* Be18CoCu5 (I-42m), (110) surface: ML-r2SCAN tensile surface stress averaged over directions 1.92 N/m
* ScGa₂Al (#164), (101̄0) surface plane: ML-r2SCAN tensile surface stress averaged over directions 1.23 N/m